ML-HSE gives Na$_{2}$LiCl$_{3}$ (space group P$\bar{3}$m1, No. 164) an ε$_{∞}$ of 2.54.

ML-HSE gives K$_{3}$ZrF$_{7}$ (space group Cm, No. 8) an ε$_{∞}$ of 1.94.

ML-r²SCAN predicts that AgFeSiO$_{4}$ (space group I$\bar{4}$, No. 82) has an ε$_{∞}$ of 3.71.

ML-HSE gives Cs$_{3}$WF$_{7}$ (space group P4/mbm, No. 127) an ε$_{∞}$ of 2.27.